Surrogate-model predictions

Calculations on the Rh (111)/YB-ended YB2 (11−21) interface with ML-r2SCAN+rVV10 (remark: this method has passed no lab check, and failed one on pairs that react) yield a work of separation of 4.77 J/m².
With ML-r2SCAN+rVV10, we obtain for an orthorhombic CoB (110)/wurtzite-stannite Cu2MgSiS4 (010) junction (remark: this method failed a lab check: work of separation) a work of separation of 1.85 J/m².
With ML-r2SCAN+rVV10, we obtain for a hexagonal Ti (0001)/rhombohedral Pd20Te7 (11-20) junction a work of separation of 4.11 J/m².
With ML-r2SCAN+rVV10, we obtain for a NaCl-type ThP (100)/tetragonal TaTe4 (100) junction a work of separation of 0.96 J/m².
With ML-r2SCAN+rVV10, we obtain for an A15 W (110)/anti-ThCr2Si2-type La2BiO2 (101) junction a work of separation of 2.69 J/m².
With ML-r2SCAN+rVV10, we obtain for Co(0001) on NaF(110) (rock salt structure) (remark: this method failed a lab check: a work of adhesion's change between two substrates) a work of separation of 0.54 J/m².
Calculations on a cubic HfRu (100)/tetragonal CoSn2 (101) junction with ML-r2SCAN+rVV10 yield a work of separation of 3.54 J/m².
With ML-r2SCAN+rVV10, we obtain for a hexagonal SrIn2P2 (0001)/orthorhombic Cs2P3 (111) junction a work of separation of 0.58 J/m².